{"compound": "Ti2Ga5", "space_group": "P4/mbm", "method": "ML-r2SCAN", "visible light transmittance of a 10 nm film [%]": 21}